Neural-network predictions:

BaO12S3Sn in R3c; ML-r²SCAN; static dielectric constant: 6.7
Nd2O2Se in I4/mmm; ML-r2SCANh; static dielectric constant: 19.9
Au2RaS4Sn in I222; ML-r²SCAN; static dielectric constant: 11.2
As4MgSi2Zn in I-4; ML-HSEsol; static dielectric constant: 11.2
Ac3ClINd3O8 in P4/mmm; ML-r2SCANh; static dielectric constant: 18.0
Sr2Ga2O5 in Pbca; ML-r2SCANh; static dielectric constant: 10.6
Mn2N6Sr5 in C2/c; ML-r2SCANh; static dielectric constant: 17.8
SeSi2 in P2/c; ML-r2SCAN and r2SCAN+rVV10; static dielectric constant: 10.4
O12Se8Sr15Zn5 in P6_3/mcm; ML-r²SCAN; static dielectric constant: 12.7
Cr3CsS5 in C2/m; ML-r2SCAN and HSE06; static dielectric constant: 11.0
CaDy2S4 in I4_1/amd; ML-HSE; static dielectric constant: 12.1
Br8Rb2Sr4Te in I4/m; ML-HSEsol; static dielectric constant: 6.6